In(101) in contact with W₂C(101)
functional: ML-r2SCAN+rVV10
remark: this method failed a lab check
work of separation: 2.46 J/m²

Zn(0001) on NaTaO3(120) (orthorhombic perovskite structure)
functional: ML-r2SCAN+rVV10
remark: this method failed a lab check
work of separation: 0.42 J/m²